Estimates for ideal, clean interfaces

1. film of BaAg₂(011) (Imma) on Er₂O₂Se(011̄1) (P3̄m1): ML-predicted r2SCAN+rVV10 (remark: this method failed a lab check: work of separation) work of separation 0.9 J/m²
2. Ce(001) on MoSi2(110) (molybdenum disilicide structure): ML-predicted r2SCAN+rVV10 (remark: this method has passed no lab check, and failed one on pairs that react) work of separation 2.9 J/m²